{"compound": "PbTiO₃/Sr₀.₅Pb₀.₅Sn₀.₇₅Ge₀.₂₅O₃ heterojunction grown on KTaO₃(001)", "method": "an ML model of a dielectric-dependent hybrid with spin–orbit coupling", "remark": "this method failed a lab check", "ΔE_c (Sr₀.₅Pb₀.₅Sn₀.₇₅Ge₀.₂₅O₃ relative to PbTiO₃) [eV]": 0.01}
{"compound": "PbZr₀.₅Hf₀.₅O₃/K₀.₅Na₀.₅TaO₃ heterojunction grown on PbSnO₃(001)", "method": "an ML model of a dielectric-dependent hybrid with spin–orbit coupling", "remark": "this method failed a lab check", "ΔE_c (K₀.₅Na₀.₅TaO₃ relative to PbZr₀.₅Hf₀.₅O₃) [eV]": -0.50}
{"compound": "BaZr0.25Ge0.75O3/YLuO3 on SrTiO3(001)", "method": "an ML model of a dielectric-dependent hybrid with spin–orbit coupling", "remark": "this method failed a lab check", "ΔE_c (YLuO₃ relative to BaZr₀.₂₅Ge₀.₇₅O₃) [eV]": 3.10}
{"compound": "CaTiO3/AgTaO3 on YScO3(001)", "method": "an ML model of a dielectric-dependent hybrid with spin–orbit coupling", "remark": "this method failed a lab check", "ΔE_c (AgTaO₃ relative to CaTiO₃) [eV]": -0.01}
{"compound": "β-Al0.75In0.25GaO3/β-Al1.5Ga0.5O3 on β-Al1.5Ga0.5O3(010)", "method": "an ML model of a dielectric-dependent hybrid with spin–orbit coupling", "remark": "this method failed a lab check", "ΔE_c (β-Al₁.₅Ga₀.₅O₃ relative to β-Al₀.₇₅In₀.₂₅GaO₃) [eV]": 1.13}
{"compound": "PbHfO3/SrHfO3 on Ba0.5Sr0.5Hf0.25Sn0.75O3(001)", "method": "an ML model of a dielectric-dependent hybrid with spin–orbit coupling", "remark": "this method failed a lab check", "ΔE_c (SrHfO₃ relative to PbHfO₃) [eV]": 1.72}
{"compound": "BiGaO₃/Ba₀.₅Pb₀.₅HfO₃ heterojunction grown on CaTiO₃(001)", "method": "an ML model of a dielectric-dependent hybrid with spin–orbit coupling", "remark": "this method failed a lab check", "ΔE_c (Ba₀.₅Pb₀.₅HfO₃ relative to BiGaO₃) [eV]": 0.03}
{"compound": "β-(In₀.₂₅Ga₀.₇₅)₂O₃/β-(Al₀.₂₅Ga₀.₇₅)₂O₃ heterojunction grown on β-AlIn₀.₂₅Ga₀.₇₅O₃(2̄01)", "method": "an ML model of a dielectric-dependent hybrid with spin–orbit coupling", "remark": "this method failed a lab check", "ΔE_c (β-Al₀.₅Ga₁.₅O₃ relative to β-In₀.₅Ga₁.₅O₃) [eV]": 0.53}